{"compound": "glassy Si0.65Sr0.17Na0.13Al0.05O1.61", "method": "ML-r2SCAN", "remark": "a learned potential made the glass", "static dielectric constant": 6.31}
{"compound": "glassy Ti0.56Ta0.34Bi0.1O2.12", "method": "ML-r2SCAN", "remark": "a learned potential made the glass", "static dielectric constant": 26.4}